Au2TiGa8 (space group P4/mmm) by ML-DFT (r2SCAN) -> B0 90 GPa
Zn5Sc2Bi (space group I4/mmm) by ML-DFT (r2SCAN) -> B0 77 GPa
Ga3AsS3 (space group P-43m) by ML-r2SCAN+rVV10 -> B0 55 GPa
VW4O12 (space group Fmmm) by ML-r2SCAN+U -> B0 226 GPa